# Estimates from a network trained on simulations for real and hypothetical materials (not calculations)

Calculations on the Rb$_2$ZrMo$_3$O$_{12}$(111) surface (C2/c, #15) with ML-r²SCAN yield an ionization energy of 6.92 eV.
Calculations on the Ca$_4$P$_2$O(10-11) surface (R3, #146) with ML-r2SCAN+rVV10 yield an ionization energy of 3.07 eV.
With ML-r²SCAN, we obtain for the (001) surface of lisiguangite (BiCuPtS$_3$) an ionization energy of 5.11 eV.
Calculations on the VGa$_5$Si$_2$O$_{14}$(01-2) surface (P1, #1) with ML-r²SCAN yield an ionization energy of 7.67 eV.
Calculations on the CaZrF$_6$(111) surface (Fm-3m, #225) with ML-r²SCAN yield an ionization energy of 9.65 eV.
With ML-r2SCAN+rVV10, we obtain for the Mg$_3$Se$_2$S(0001) surface (P6$_3$/mmc, #194) an ionization energy of 6.06 eV.
Calculations on the LaCl$_2$(10-10) surface (P6$_3$/mmc, #194) with ML-r2SCAN+D4 yield an ionization energy of 3.93 eV.
Calculations on the (110) surface of HfSi6Pb11S9 (Cmc21) with ML-r2SCAN+rVV10 yield an ionization energy of 4.26 eV.
Calculations on the FeIn$_2$Se$_4$(0001) surface (P-3m1, #164) with ML-r2SCAN+rVV10 yield an ionization energy of 4.36 eV.
With ML-r2SCAN+rVV10, we obtain for the (010) surface of Ca7Hg(O2)8 (P1) an ionization energy of 4.63 eV.
With ML-r²SCAN, we obtain for the (20-25) surface of MgZn3S4 (R3m) an ionization energy of 6.33 eV.
Calculations on the (0001) surface of CsK2Sc(AsO4)2 (P-3m1) with ML-r²SCAN yield an ionization energy of 5.76 eV.
Calculations on the GaAlAs$_2$(01-12) surface (R3m, #160) with ML-r²SCAN yield an ionization energy of 5.41 eV.
Calculations on the Ag$_2$ZnSnTe$_2$Se$_2$(100) surface (C2, #5) with ML-r2SCAN+rVV10 yield an ionization energy of 5.12 eV.
With ML-r2SCAN+rVV10, we obtain for the ZnInAlS$_4$(010) surface (P2$_1$/m, #11) an ionization energy of 6.69 eV.
Calculations on the BaGa$_2$O$_4$(001) surface (C2, #5) with ML-r²SCAN yield an ionization energy of 5.25 eV.
Calculations on the AlPO$_4$(011) surface (C222$_1$, #20) with ML-r²SCAN yield an ionization energy of 7.99 eV.
Calculations on the Cu$_3$Ga$_3$TaSi$_2$O$_{14}$(10-10) surface (P321, #150) with ML-r²SCAN yield an ionization energy of 7.01 eV.
Calculations on SrCuBN2F(210) surface (Pnma) with ML-r²SCAN yield an ionization energy of 4.22 eV.
With ML-r²SCAN, we obtain for the (13-1) surface of Mg2TaNi3Sb3 (Cc) an ionization energy of 4.19 eV.
Calculations on the (011) surface of Ca4SeS3 (P2/c) with ML-r2SCAN+rVV10 yield an ionization energy of 5.08 eV.
Calculations on the Ba$_2$Li$_2$Te$_3$(10-1) surface (C2/m, #12) with ML-r²SCAN yield an ionization energy of 4.58 eV.
Calculations on the AuAgMoS$_4$(100) surface (I-4, #82) with ML-r2SCAN+rVV10 yield an ionization energy of 5.97 eV.
With ML-r2SCAN+rVV10, we obtain for the (110) surface of Rb5Na2Tl3Se2S3 (I-42d) an ionization energy of 3.68 eV.